Formula & Space group & Method & Result \\
\hline
HfVCu9Bi & R3 & ML-r2SCAN+rVV10 & electronic density of states at the Fermi level N(E_F) 0.373 per eV per atom \\
Sc₆Ta₂Zn₉Ag₃Pd₂₄Au₁₂ & C2/m & ML-r2SCAN & ρ_0λ along the best axis 16.0 ×10⁻¹⁶ Ω m² \\
SO₃ & P6₃cm & ML-r2SCAN & density of states effective mass of holes 15.3 m₀ \\
Li₃Sc₂RhO₆ & C2/m & ML-r2SCAN & cell volume per atom 9.75 Å³/atom \\
Cs₂VOCl₅ & Cm & ML-r2SCAN shifted to the HSE06 gap & real part of the complex refractive index at 589 nm 2.03 \\
CoSO₄ & I-4 & ML-r2SCAN+U shifted to the HSE06 gap & Abbe no. 53.7 \\
Ba₂SnPtS₄O₂ & C2/m & ML-HSE06 & density ρ 5.55 g/cc \\
BeZnSi₂As₄ & I-4 & ML-r2SCAN & Froehlich coupling parameter of the electron polaron 0.113 \\